Within ML-HSE06 + SOC, AlP0.0625Sb0.9375/CdS0.625Te0.375 on InP(001) (remark: this method failed a lab check) is found to have a hole barrier from the first layer into the second of 0.90 eV. Within ML-HSE06 + SOC, the junction between CdS and Al0.6875Ga0.3125P0.25Sb0.75, coherently strained to (001)-oriented GaAs0.625P0.375 (remark: this method failed a lab check) is found to have a hole barrier from the first layer into the second of -1.96 eV. Within ML-HSE06 + SOC, Zn0.1875Cd0.8125Se/Al0.5Ga0.5As0.5625P0.4375 on InP(001) (remark: this method failed a lab check) is found to have a hole barrier from the first layer into the second of -0.58 eV. Within ML-HSE06 + SOC, the junction between Al0.6875In0.3125As and InP, coherently strained to (001)-oriented GaAs (remark: this method failed a lab check) is found to have a hole barrier from the first layer into the second of 0.08 eV. the junction between GaSb and Ge, coherently strained to (001)-oriented Ge was studied in ML-HSE06 + SOC (remark: this method failed a lab check), where its hole barrier from the first layer into the second equals 0.52 eV. Within ML-HSE06 + SOC, Zn0.5Cd0.5Se/In0.875Ga0.125P0.4375Sb0.5625 on InAs(001) (remark: this method failed a lab check) is found to have a hole barrier from the first layer into the second of -1.07 eV. Within ML-HSE06 + SOC, In0.3125Ga0.6875As/GaAs0.5625Sb0.4375 on GaAs(110) (remark: this method failed a lab check) is found to have a hole barrier from the first layer into the second of -0.44 eV. Within ML-HSE06 + SOC, the junction between Zn0.8125Hg0.1875Se and Ga0.8125In0.1875As, coherently strained to (001)-oriented InP (remark: this method failed a lab check) is found to have a hole barrier from the first layer into the second of -0.68 eV. Within ML-HSE06 + SOC, the junction between Cd0.8125Hg0.1875S and Ga0.5In0.5As, coherently strained to (001)-oriented In0.9375Ga0.0625P (remark: this method failed a lab check) is found to have a hole barrier from the first layer into the second of -1.18 eV. Within ML-HSE06 + SOC, the junction between In0.75Al0.25As0.75Sb0.25 and InAs, coherently strained to (001)-oriented In0.5Al0.5Sb (remark: this method failed a lab check) is found to have a hole barrier from the first layer into the second of 0.08 eV. Within ML-HSE06 + SOC, the junction between Si and In0.0625Al0.8125Ga0.125As, coherently strained to (001)-oriented GaAs0.1875P0.8125 (remark: this method failed a lab check) is found to have a hole barrier from the first layer into the second of 0.00 eV. Al0.5Ga0.5Sb/InP on ZnSe(001) was studied in ML-HSE06 + SOC (remark: this method failed a lab check), where its hole barrier from the first layer into the second equals 1.21 eV. Within ML-HSE06 + SOC, the junction between Ge0.34375Si0.65625 and Ge0.21875Si0.78125, coherently strained to (001)-oriented GaAs (remark: this method failed a lab check) is found to have a hole barrier from the first layer into the second of 0.07 eV. AlP0.75Sb0.25/GaAs0.375P0.25Sb0.375 on Zn0.9375Cd0.0625Se(001) was studied in ML-HSE06 + SOC (remark: this method failed a lab check), where its hole barrier from the first layer into the second equals -0.76 eV. Within ML-HSE06 + SOC, the junction between InP0.125As0.875 and GaSb0.875As0.125, coherently strained to (001)-oriented InP (remark: this method failed a lab check) is found to have a hole barrier from the first layer into the second of -0.65 eV. Within ML-HSE06 + SOC, the junction between Ga0.8125In0.1875Sb and In0.8125Ga0.1875As0.625Sb0.375, coherently strained to (110)-oriented InP (remark: this method failed a lab check) is found to have a hole barrier from the first layer into the second of 0.35 eV.